{"compound": "SrBaCoLuO5", "space_group": "P212121, #19", "method": "ML-DFT (r2SCAN)", "predicted E_gap [eV]": 1.05}
{"compound": "Pmmn RuB2(110) contact on I41/a SrWO4(001)", "method": "ML-r2SCAN+rVV10 with HSE06 band edges", "remark": "this method failed a lab check", "n-type Schottky barrier [eV]": 1.47}
{"compound": "Hf6NiPd", "space_group": "Pm-3", "system": "Hf and Ni on each other's sites, charge: 0", "method": "ML-DFT (r2SCAN)", "total energy change on exchanging the positions of two nearby atoms [eV]": 1.07}
{"compound": "amorphous Ca20Te53P27", "method": "ML-r2SCAN+rVV10", "remark": "a learned potential made the glass", "ΔE_form [eV per atom]": -0.32}
{"compound": "MnCrCO6", "space_group": "P21212, #18", "system": "(001) facet", "method": "ML-r2SCAN+U+rVV10", "E_vac − E_VBM [eV]": 7.90}
{"compound": "InGaP (In content 31.25%)/GaAsSb (Sb content 12.5%), (110) orientation, at the in-plane lattice constant of GaAs", "method": "ML-HSE06+SOC", "remark": "this method failed a lab check", "valence-band offset (first layer minus the second layer) [eV]": -0.64}
{"compound": "Ir3In2Sn2", "space_group": "P4/nmm, #129", "method": "ML-DFT (r2SCAN)", "predicted E_gap [eV]": 0.00}
{"compound": "monolayer PtTe2 on a Zn(10-10) electrode", "method": "ML-r2SCAN+rVV10 with HSE06 band edges", "remark": "this method failed a lab check", "n-type Schottky barrier [eV]": 0.70}